GaN(0001) contacted by V$_3$Si | ML-r²SCAN with HSE06 band edges (remark: this method failed a lab check) | n-type Schottky barrier height: 0.42 eV
InP(001) contacted by ReSi | ML-r²SCAN with HSE06 band edges (remark: this method failed a lab check) | n-type Schottky barrier height: 0.39 eV
H-terminated diamond(001) contacted by CaAl$_2$ | ML-r²SCAN with HSE06 band edges (remark: this method failed a lab check) | n-type Schottky barrier height: 3.78 eV
GdSi on H-terminated diamond(001) | ML-r²SCAN with HSE06 band edges (remark: this method failed a lab check; 4f levels left out) | n-type Schottky barrier height: 3.64 eV